Learned estimates of DFT results

## Y2Ta (space group I4/mmm)
ML-r2SCAN meta-GGA results
volume-normalized absorption cross section of a small nanosphere in water (700–1350 nm): 5.25 μm²/μm³

## Sr2PdCu3In2 (space group P3m1)
ML-r2SCAN meta-GGA results
volume-normalized absorption cross section of a small nanosphere in water (700–1350 nm): 5.04 μm²/μm³

## YTa2Cu2 (space group I4/mmm)
ML-r2SCAN meta-GGA results
volume-normalized absorption cross section of a small nanosphere in water (700–1350 nm): 5.30 μm²/μm³

## Ti2TaAl (space group Cmcm)
ML-r2SCAN meta-GGA results
volume-normalized absorption cross section of a small nanosphere in water (700–1350 nm): 4.57 μm²/μm³

## ZrSc5SnTeF2 (space group P63/mmc)
ML-r2SCAN meta-GGA results
volume-normalized absorption cross section of a small nanosphere in water (700–1350 nm): 6.33 μm²/μm³

## Pd3Ru2RhBi3 (space group P-62m)
ML-r2SCAN meta-GGA results
volume-normalized absorption cross section of a small nanosphere in water (700–1350 nm): 4.27 μm²/μm³

## Ca2MgCo3 (space group P63/mmc)
ML-r2SCAN meta-GGA results
volume-normalized absorption cross section of a small nanosphere in water (700–1350 nm): 5.64 μm²/μm³

## PdPtAl4 (space group C2/m)
ML-r2SCAN meta-GGA results
volume-normalized absorption cross section of a small nanosphere in water (700–1350 nm): 5.48 μm²/μm³

## Ca6AuGa2 (space group P42/mnm)
ML-r2SCAN meta-GGA results
volume-normalized absorption cross section of a small nanosphere in water (700–1350 nm): 4.91 μm²/μm³

## Sc3Ga4 (space group I4/mmm)
ML-r2SCAN meta-GGA results
volume-normalized absorption cross section of a small nanosphere in water (700–1350 nm): 6.62 μm²/μm³

## La5Zn4Sn (space group I422)
ML-r2SCAN meta-GGA results
volume-normalized absorption cross section of a small nanosphere in water (700–1350 nm): 4.68 μm²/μm³

## Fe4CrMn5 (space group P4/mmm)
ML-r2SCAN meta-GGA results
volume-normalized absorption cross section of a small nanosphere in water (700–1350 nm): 4.88 μm²/μm³

## CaRhPt (space group Imma)
ML-r2SCAN meta-GGA results
volume-normalized absorption cross section of a small nanosphere in water (700–1350 nm): 3.47 μm²/μm³

## La3Ga12CoNi2B6 (space group Fdd2)
ML-r2SCAN meta-GGA results
volume-normalized absorption cross section of a small nanosphere in water (700–1350 nm): 4.04 μm²/μm³

## Ca2AuZnC (space group P4/mmm)
ML-r2SCAN meta-GGA results
volume-normalized absorption cross section of a small nanosphere in water (700–1350 nm): 10.2 μm²/μm³

## K4Mo14N21 (space group P-6)
ML-r2SCAN meta-GGA results
volume-normalized absorption cross section of a small nanosphere in water (700–1350 nm): 3.89 μm²/μm³

## Ca2Ir3Al (space group R-3m)
ML-r2SCAN meta-GGA results
volume-normalized absorption cross section of a small nanosphere in water (700–1350 nm): 4.14 μm²/μm³

## VRh2Pt8 (space group C2/m)
ML-r2SCAN meta-GGA results
volume-normalized absorption cross section of a small nanosphere in water (700–1350 nm): 1.93 μm²/μm³

## ZrNi3Ga9 (space group C2/m)
ML-r2SCAN meta-GGA results
volume-normalized absorption cross section of a small nanosphere in water (700–1350 nm): 3.79 μm²/μm³

## Y2AgAu4Zn3 (space group P-4m2)
ML-r2SCAN meta-GGA results
volume-normalized absorption cross section of a small nanosphere in water (700–1350 nm): 3.03 μm²/μm³

## Ti2Pd9Cu (space group P4/mmm)
ML-r2SCAN meta-GGA results
volume-normalized absorption cross section of a small nanosphere in water (700–1350 nm): 2.76 μm²/μm³

## Li2BaGa3 (space group I-42m)
ML-r2SCAN meta-GGA results
volume-normalized absorption cross section of a small nanosphere in water (700–1350 nm): 5.96 μm²/μm³

## Mn4GaScC2 (space group P-6m2)
ML-r2SCAN meta-GGA results
volume-normalized absorption cross section of a small nanosphere in water (700–1350 nm): 4.37 μm²/μm³

## NbCr4Pd (space group F-43m)
ML-r2SCAN meta-GGA results
volume-normalized absorption cross section of a small nanosphere in water (700–1350 nm): 3.00 μm²/μm³

## Mg3GaFeIr2 (space group P-62m)
ML-r2SCAN meta-GGA results
volume-normalized absorption cross section of a small nanosphere in water (700–1350 nm): 4.55 μm²/μm³

## Ca2ZnPt2 (space group P21/m)
ML-r2SCAN meta-GGA results
volume-normalized absorption cross section of a small nanosphere in water (700–1350 nm): 8.16 μm²/μm³

## Rh3Ga2Se2 (space group R-3m)
ML-r2SCAN meta-GGA results
volume-normalized absorption cross section of a small nanosphere in water (700–1350 nm): 5.08 μm²/μm³

## CuN2S4 (space group Cmmm)
ML-r2SCAN meta-GGA results
volume-normalized absorption cross section of a small nanosphere in water (700–1350 nm): 7.80 μm²/μm³

## Y2ScMgCu2Al3 (space group Amm2)
ML-r2SCAN meta-GGA results
volume-normalized absorption cross section of a small nanosphere in water (700–1350 nm): 5.49 μm²/μm³

## VTiAs (space group Pmmn)
ML-r2SCAN meta-GGA results
volume-normalized absorption cross section of a small nanosphere in water (700–1350 nm): 4.29 μm²/μm³

## NiIr2Cu (space group P4mm)
ML-r2SCAN meta-GGA results
volume-normalized absorption cross section of a small nanosphere in water (700–1350 nm): 2.05 μm²/μm³

## Y2PdAu (space group P21/m)
ML-r2SCAN meta-GGA results
volume-normalized absorption cross section of a small nanosphere in water (700–1350 nm): 6.05 μm²/μm³